Machine-learning estimates, not calculations

With ML-estimated r2SCAN+rVV10, we obtain for Pnma SrCO3 (001) on F-43m BeTe (110) a work per unit area to separate the interface into two free surfaces of 0.33 J m-2.
Calculations on C2/m CoGe(110) on P63/mmc Ho(10-10) with ML-estimated r2SCAN+rVV10 yield a work per unit area to separate the interface into two free surfaces of 3.59 J m-2.
Calculations on P6222 TaGe2(0001) on Pmmn TaNi3(001) with ML-estimated r2SCAN+rVV10 yield a work per unit area to separate the interface into two free surfaces of 4.35 J m-2.
With ML-estimated r2SCAN+rVV10, we obtain for P6/mmm YB2 (11-20) on P42/mnm TiO2 (101) (remark: this method failed a lab check: work of separation) a work per unit area to separate the interface into two free surfaces of 1.45 J m-2.
Calculations on P6/mmm NbAu2 (10-10) on I4/mmm La2O2Te (101) with ML-estimated r2SCAN+rVV10 (remark: this method failed a lab check: work of separation) yield a work per unit area to separate the interface into two free surfaces of 1.58 J m-2.
Calculations on Imm2 Cu2GeTe3 (010) on P42/mnm RuIn3 (001) with ML-estimated r2SCAN+rVV10 (remark: this method failed a lab check: work of separation) yield a work per unit area to separate the interface into two free surfaces of 1.01 J m-2.
With ML-estimated r2SCAN+rVV10, we obtain for I4/mmm VNi3 (001) on P63/mmc MoSe2 (0001) (remark: this method failed a lab check: work of separation) a work per unit area to separate the interface into two free surfaces of 1.45 J m-2.
Calculations on C2/m NbSb2 (001) on Pnma Nb2C (100) with ML-estimated r2SCAN+rVV10 yield a work per unit area to separate the interface into two free surfaces of 4.15 J m-2.